Crystal  Symmetry  Method  Result
Au2LaCsAs2  P63/mmc, #194  ML-r²SCAN  ρ(300 K) 81 μΩ-cm
Sr10Sc6Ga5Cu9  Ima2  ML-r2SCAN, quasi-harmonic to first order  α_V/3 at 300 K (r2SCAN) 15.4 ppm/°C